Machine-learning estimates, not calculations

Sr(001)/Li$_{2}$O(111) was studied in surrogate r2SCAN+rVV10 (remark: this method failed a lab check: a work of adhesion's change between two substrates), where its separation work equals 0.3 J/m^2.
orthorhombic IrGe(011) deposited on hexagonal Ti(10-11) was studied in surrogate r2SCAN+rVV10, where its ideal work of separation (W$_{sep}$) equals 4.5 J/m^2.